At the ML-DFT (r2SCAN) level, Nb4Mo7Au6P20 (I4/mmm) shows a G-modulus of 85 GPa.
At the ML-DFT (r2SCAN) level, Mn21Ge2O5 (Fd-3m) shows an estimated band gap of 0.00 eV.